Rough figures, taken from calculations and perturbed at random

We ran approximate HSE06 on substitutional N on the O site with a single C atom replacing O as its nearest neighbour in monoclinic HfO2 (remark: C_O–N_O(+7) may not be converged; the host may rearrange around C_O(+6); C_O(+6) may not be converged; a level of C_O–N_O may be missing) and found that its binding energy (positive if they attract) (C_O(+6) + N_O(+1) → C_O–N_O(+7)) is 0.5 eV. When a Mg atom occupying a Si site beside F replacing a C atom in 4H-SiC is calculated with approximate HSE06, the binding energy with pair and constituents neutral is 5.19 eV. We ran approximate HSE06 on the first-neighbour pair formed by Hf on the Si sublattice and the Al_Si substitutional defect in low quartz (SiO2) and found that its charge-conserving binding energy for Al_Si(0) + Hf_Si(0) → Al_Si–Hf_Si(0) is -0.3 eV. We ran approximate HSE06 on the Cd_Ga-F_i pair in wurtzite GaN (space group P63mc) (remark: Cd_Ga–F_i can rearrange into a lower defect; F_i can rearrange into a lower defect) and found that its binding energy (positive if they attract) (Cd_Ga(-1) + F_i(-1) → Cd_Ga–F_i(-2)) is -0.22 eV.